Estimated by a model fitted to DFT

α-alumina, Sc_Al–Cl_O pair
functional: ML-estimated HSE06
association energy for Cl_O• + Sc_Al× -> (Cl_O–Sc_Al)• (energy cost of separating the pair): 0.27 eV

zinc-blende InP in F-43m, Zn on In's site next to interstitial Co
functional: ML-estimated HSE06
association energy for n-type limit, EF = Ec (energy cost of separating the pair): 0.53 eV

beta-gallium oxide in C2/m, Mg_Ga–Ca_Ga pair
functional: estimated HSE06
association energy for neutral defects (energy cost of separating the pair): 0.55 eV

2H-tungsten diselenide in P6₃/mmc, Sc_W–La_W pair
functional: ML-estimated HSE06
association energy for La_W′ + Sc_W′ -> (La_W–Sc_W)′′ (energy cost of separating the pair): 0.12 eV

wurtzite zinc oxide, Znᵢ–Sn_Zn pair
functional: surrogate HSE06
association energy for neutral defects (energy cost of separating the pair): 0.05 eV

baddeleyite-type hafnium oxide, Naᵢ–Liᵢ pair
functional: ML-estimated HSE06
association energy for neutral defects (energy cost of separating the pair): 0.74 eV

zinc-blende GaAs in F-43m, Sn on Ga's site next to interstitial vanadium (V, which isn't a vacancy)
functional: ML-predicted HSE06
association energy for neutral defects (energy cost of separating the pair): 0.23 eV

boron nitride in F4̄3m, Si_B–Li_B pair
functional: ML-HSE06
association energy for Li_B′ + Si_B• -> (Li_B–Si_B)× (energy cost of separating the pair): 1.06 eV